ML estimates for materials that may not exist

formula  symmetry  case  functional  change in net spin moment caused by a single vacancy [Bohr magnetons]
cubic CaZr<sub>3</sub>S<sub>4</sub>O<sub>12</sub>  Im-3  v<sub>O</sub>[0] center  ML-r²SCAN  0.000